The ML-estimated average volume per atom of PuAg2Si2 is roughly 18.51 Å³.